{"formula": "P6/mmm TaB2(0001) on I4/mmm Sr4P2O(101)", "xc": "ML-r2SCAN+rVV10 with HSE06 band edges", "remark": "this method failed a lab check", "φ_Bn [eV]": 0.65}
{"formula": "Im-3m Nb(100) on P-4m2 AlGaAs2(112) [zincblende (110)]", "xc": "ML-r2SCAN+rVV10 with HSE06 band edges", "remark": "this method failed a lab check", "φ_Bn [eV]": 0.91}
{"formula": "face-centered cubic silver(111)/scheelite calcium tungstate (101) Schottky contact, coincidence cell 4", "xc": "ML-r2SCAN+rVV10 with HSE06 band edges", "remark": "this method failed a lab check", "φ_Bn [eV]": 2.16}
{"formula": "P63/mmc Ti(0001) on I4/mmm XeF2(101), fit 2", "xc": "ML-r2SCAN+rVV10 with HSE06 band edges", "remark": "this method failed a lab check", "φ_Bn [eV]": 1.04}
{"formula": "face-centered cubic silver(100)/orthorhombic scandium(III) sulfide (001) Schottky contact", "xc": "ML-r2SCAN+rVV10 with HSE06 band edges", "remark": "this method failed a lab check", "φ_Bn [eV]": 0.26}
{"formula": "α2-Ti3Al(0001)/rhombohedral magnesium cyanamide (01-12) Schottky contact", "xc": "ML-r2SCAN+rVV10 with HSE06 band edges", "remark": "this method failed a lab check", "φ_Bn [eV]": 1.61}
{"formula": "β-Mo2N(001)/orthorhombic SrCaGe(001) Schottky contact", "xc": "ML-r2SCAN+rVV10 with HSE06 band edges", "remark": "this method failed a lab check", "φ_Bn [eV]": 0.55}
{"formula": "Mn5Si3-type Y5Si3(10-10)/tetragonal BST50(100) [perovskite (110)] Schottky contact", "xc": "ML-r2SCAN+rVV10 with HSE06 band edges", "remark": "this method failed a lab check", "φ_Bn [eV]": 0.09}
{"formula": "cubic MgAu(111)/rhombohedral sodium yttrium sulfide (0001) Schottky contact", "xc": "ML-r2SCAN+rVV10 with HSE06 band edges", "remark": "this method failed a lab check", "φ_Bn [eV]": 0.79}
{"formula": "orthorhombic titanium monosilicide (001)/rhombohedral NaHoS2(10-11) Schottky contact", "xc": "ML-r2SCAN+rVV10 with HSE06 band edges", "remark": "this method failed a lab check; 4f levels left out", "φ_Bn [eV]": 0.67}
{"formula": "tetragonal trinickel phosphide (110)/cubic barium oxide (100) Schottky contact", "xc": "ML-r2SCAN+rVV10 with HSE06 band edges", "remark": "this method failed a lab check", "φ_Bn [eV]": 0.84}
{"formula": "marcasite-type copper diselenide (010)/cubic gallium arsenide (110) Schottky contact", "xc": "ML-r2SCAN+rVV10 with HSE06 band edges", "remark": "this method failed a lab check", "φ_Bn [eV]": 0.95}
{"formula": "orthorhombic copper germanide (100)/orthorhombic AlGaN2(110) [wurtzite (10-10)] Schottky contact, coincidence cell 2", "xc": "ML-r2SCAN+rVV10 with HSE06 band edges", "remark": "this method failed a lab check", "φ_Bn [eV]": 2.01}
{"formula": "cubic LaPd3(111)/tetragonal hafnium oxide (001) Schottky contact", "xc": "ML-r2SCAN+rVV10 with HSE06 band edges", "remark": "this method failed a lab check", "φ_Bn [eV]": 1.73}
{"formula": "orthorhombic platinum silicide (100)/orthorhombic strontium pyrotantalate (010) Schottky contact", "xc": "ML-r2SCAN+rVV10 with HSE06 band edges", "remark": "this method failed a lab check", "φ_Bn [eV]": 0.14}
{"formula": "bcc potassium(110)/cubic calcium oxide (100) Schottky contact", "xc": "ML-r2SCAN+rVV10 with HSE06 band edges", "remark": "this method failed a lab check", "φ_Bn [eV]": 1.77}
{"formula": "fcc lead(100)/mullite-type Bi2Al4O9(010) Schottky contact", "xc": "ML-r2SCAN+rVV10 with HSE06 band edges", "remark": "this method failed a lab check", "φ_Bn [eV]": 0.88}
{"formula": "hexagonal Zr3Al3C5(0001)/rhombohedral SmSI(0001) Schottky contact", "xc": "ML-r2SCAN+rVV10 with HSE06 band edges", "remark": "this method failed a lab check; 4f levels left out", "φ_Bn [eV]": 0.38}
{"formula": "δ-Ni2Si(101)/tetragonal palladium(II) selenide (100) Schottky contact", "xc": "ML-r2SCAN+rVV10 with HSE06 band edges", "remark": "this method failed a lab check", "φ_Bn [eV]": 0.17}
{"formula": "tetragonal CuAu(001)/cubic lithium antimonide (100) Schottky contact", "xc": "ML-r2SCAN+rVV10 with HSE06 band edges", "remark": "this method failed a lab check", "φ_Bn [eV]": 0.67}
{"formula": "rutile iridium oxide (101)/monoclinic alumina(100) Schottky contact", "xc": "ML-r2SCAN+rVV10 with HSE06 band edges", "remark": "this method failed a lab check", "φ_Bn [eV]": 3.57}
{"formula": "B2 TbMg(100)/trigonal BaMg2P2(0001) Schottky contact", "xc": "ML-r2SCAN+rVV10 with HSE06 band edges", "remark": "this method failed a lab check; 4f levels left out", "φ_Bn [eV]": 0.07}
{"formula": "tetragonal iron palladium (001)/tetragonal Ba3In2O6(001) Schottky contact", "xc": "ML-r2SCAN+rVV10 with HSE06 band edges", "remark": "this method failed a lab check", "φ_Bn [eV]": -0.33}
{"formula": "orthorhombic dicobalt silicide (100)/α-B6O(01-12) Schottky contact", "xc": "ML-r2SCAN+rVV10 with HSE06 band edges", "remark": "this method failed a lab check", "φ_Bn [eV]": 1.38}
{"formula": "orthorhombic Ti9Se2(010)/tetragonal Sr3Ti2O7(001) Schottky contact", "xc": "ML-r2SCAN+rVV10 with HSE06 band edges", "remark": "this method failed a lab check", "φ_Bn [eV]": 0.13}
{"formula": "rhombohedral PdCoO2(01-12)/β-Mg2V2O7(001) Schottky contact", "xc": "ML-r2SCAN+rVV10 with HSE06 band edges", "remark": "this method failed a lab check", "φ_Bn [eV]": 0.76}
{"formula": "cubic YIr2(100)/cubic zinc sulfide (100) Schottky contact", "xc": "ML-r2SCAN+rVV10 with HSE06 band edges", "remark": "this method failed a lab check", "φ_Bn [eV]": 1.50}
{"formula": "P4/mmm MnPd(101) on Fm-3m NaBr(100)", "xc": "ML-r2SCAN+rVV10 with HSE06 band edges", "remark": "this method failed a lab check", "φ_Bn [eV]": 1.86}
{"formula": "cubic titanium nitride (100)/paraelectric barium aluminate (0001) Schottky contact", "xc": "ML-r2SCAN+rVV10 with HSE06 band edges", "remark": "this method failed a lab check", "φ_Bn [eV]": 0.92}
{"formula": "cubic TiIr3(100)/tetragonal barium tungstate (001) Schottky contact", "xc": "ML-r2SCAN+rVV10 with HSE06 band edges", "remark": "this method failed a lab check", "φ_Bn [eV]": 1.72}
{"formula": "rhombohedral bismuth(0001)/monoclinic neodymium disulfide (100) Schottky contact", "xc": "ML-r2SCAN+rVV10 with HSE06 band edges", "remark": "this method failed a lab check; 4f levels left out", "φ_Bn [eV]": -0.27}
{"formula": "Immm Nb3B4(001) on F-43m HfPdSn(100)", "xc": "ML-r2SCAN+rVV10 with HSE06 band edges", "remark": "this method failed a lab check", "φ_Bn [eV]": 0.24}